These calculated values have been blurred a little, so none is exact

β-Ga2O3 (C2/m), complex of substitutional Be on the Ga sublattice and Li on the Ga site by approximate HSE06 => binding energy (attraction positive) for Be_Ga(-1) + Li_Ga(-1) → Be_Ga–Li_Ga(-2) -0.36 eV
wurtzite ZnO, Ag at a Zn site next to a Zn interstitial by approximate HSE06 => neutral complex dissociation energy 3.04 eV
wurtzite GaN, C at a site normally held by Ga paired with the Sn_Ga substitutional defect at nearest-neighbour distance by approximate HSE06 => complex binding energy with E_F at the valence band's top -0.8 eV
wurtzite AlN, complex of Zr occupying one Al site and the B_Al substitutional defect at nearest-neighbour separation by approximate HSE06 => association energy for B_Al(0) + Zr_Al(-1) → B_Al–Zr_Al(-1) 0.4 eV
β-Si3N4, 1NN complex of H at an interstitial site with the Ti-on-Si substitution by approximate HSE06 => fixed-charge binding energy (q = -2) 0.03 eV
monoclinic HfO2, nearest-neighbor pair of a Ta_Hf substitution and nitrogen in place of one oxygen atom by approximate HSE06 => fixed-charge binding energy (q = +3) -0.01 eV
HfZrO4 (Pc), substitutional Si on the Hf site paired with one La atom in place of a host Zr atom at nearest-neighbour distance, an ordered alloy by approximate HSE06 (remark: the host may rearrange around La_Zr–Si_Hf(+1)) => binding energy (attraction positive) for La_Zr(0) + Si_Hf(+1) → La_Zr–Si_Hf(+1) 0.97 eV
monoclinic ZrO2, Si replacing a Zr atom next to a H interstitial by approximate HSE06 => E_B (neutral) 1.12 eV